Properties predicted by machine learning for possibly hypothetical materials (not first-principles results).

formula  method  remark  electron tunneling barrier [eV]
a-Si$_{0.8}$Sc$_{0.2}$O$_{1.38}$N$_{0.35}$/4H-SiC interface  ML-r²SCAN with hybrid band edges  a learned potential made the glass; this method failed a lab check  2.27
a-HfZnO$_3$/InGaAs$_2$ interface  ML-r²SCAN with hybrid band edges  a learned potential made the glass; this method failed a lab check  1.98
amorphous Be0.9Pr0.1O1.05 on GaN  ML-r²SCAN with hybrid band edges  a learned potential made the glass; this method failed a lab check; 4f levels left out  2.65
amorphous Ta0.7Ga0.3O2.2 on monolayer WSe2  ML-r²SCAN with hybrid band edges  a learned potential made the glass; this method failed a lab check  0.48